Machine-learning estimates, not calculations

Compound; Theory; Remark; Work per unit area to separate the interface into two free surfaces [J/m^2]
CuAu(001) on CsS(011); ML-r²SCAN+rVV10; this method failed a lab check: work of separation; 1.25
I-4 Ni3P(110) on R-3m PdCoO2(0001); ML-r²SCAN+rVV10; -; 3.88
hexagonal lanthanum(0001) on Nb3S4(10-10); ML-r²SCAN+rVV10; -; 2.15
Pm-3m ScAl3(100) on P-4m2 AlGaAs2(001) [zincblende (100)]; ML-r²SCAN+rVV10; this method failed a lab check: work of separation; 1.66
P-3m1 Pr2O2S(01-11) on Pnma YCuS2(100); ML-r²SCAN+rVV10; -; 0.76
SrPd5(11-21) on Nb3B4(001); ML-r²SCAN+rVV10; -; 3.89
Pm-3m ScPt(110) on P6/mmm LaZn5(0001); ML-r²SCAN+rVV10; -; 2.61
P42/mnm TaO2(100) on P4/mmm SrNb4O6(001); ML-r²SCAN+rVV10; -; 1.27